Estimates, from a fitted model

Columns: ML-estimated band gap [eV]; ML-estimated bulk modulus K [GPa]; ML-estimated thermal conductivity κ [W/(m K)]; ML-estimated Debye temperature θ_D [K]
monoclinic Sm1.8Gd0.2O3 [C2/m, monoclinic]: 5.1 150 2.20 380
Ba2Mg0.92Ru0.08H6: 2.5 37 2.95 320
Hg0.3Zn0.7In2Se4: 1.6 37 1.66 200
Ta3In2Ag11Te4Se12: 1.5 25 0.417 140
Ba2MgS5: 2.7 41 1.14 250
SrAs4Ge2Zn: 1.0 51 2.16 260
Ne0.95C0.05: 16.0 2.2 3.39 110
HfHg3(OCl3)2: 3.3 25 0.410 130
B2MnMg0.9Ca0.1O6: 2.6 150 8.6 710
LuSc(FeS3)2: 0.74 68 1.70 300
LiY0.9Yb0.1Se2O6: 4.4 45 2.01 340
Rb2Sn0.94Tl0.06I5.91 [Fm-3m]: 1.3 11 0.427 100
In2CuCl6: 2.9 18 0.96 160
EuCu2O2: 2.2 80 2.13 270
orthorhombic HfC8Cl3.6Br0.4O2 [P2_12_12_1, orthorhombic]: 3.3 12 2.64 180
Ti(MoS4)2 [P213]: 1.2 25 2.00 250
K2Cd(SO3)2: 5.3 37 1.43 300
Bi4Te4I3Cl: 0.46 22 0.60 130
Sr3Bi3(Ca3O7)2: 3.2 79 1.62 350
Ca2Sb2S3O2: 2.2 41 1.54 250
ErCsHgSe3 [Cmcm]: 2.5 29 0.58 150
MgSnSb2: 0.69 44 4.02 220
Tb3.4S0.6TiSe4O4: 0.8 80 1.30 290
TlH3(MnO3)2: 1.8 67 2.06 340